Estimates, from a fitted model

# ML-estimated fusion temperature [K]; ML-estimated Debye θ [K]; ML-estimated highest zone-center phonon frequency [cm⁻¹]; ML-estimated volume per atom [Å³]
Mn₃Ag₁₂Hg₃As₈ | 876 162 220 19.36
GdAgI₄ | 882 117 150 37.5
Mg₂FeAgTe₄ | 1104 169 260 30.4
LaSc2AsP2 | 2121 390 330 21.9
NiCl₂O₈ | 604 338 1300 12.77
ReF₄ (rhenium tetrafluoride) (P2/c) | 656 238 720 13.41
Ta₂Mn₉Si₁₆ | 1672 635 480 12.58
La₃Nd₃Te₄Se₆ | 1725 212 190 29.1
Ag₁₂Se₁₃P₄ | 795 135 390 23.0
SeF₆ (selenium hexafluoride) | 154 152 840 14.77
ZrSbSi₂ | 1574 420 360 19.35
InFe6 | 1461 352 300 13.06
CoP₄ (cobalt tetraphosphide) | 1394 628 490 14.61
CdCo | 1155 273 230 16.00
BaAl₂SnSe₆ | 1210 207 400 27.7
RuNb₄ | 2179 358 250 16.95